- LaScO3/SrTi0.75Ge0.25O3 interface, strained to LSAT (001): an ML model of a dielectric-dependent hybrid with spin–orbit coupling (remark: this method failed a lab check) electron barrier from the first layer into the second -2.5 eV
- V3Al on amorphous HfO2: ML-DFT-r2SCAN (remark: a learned potential made the glass) unrelaxed work of separation 2.7 J/m²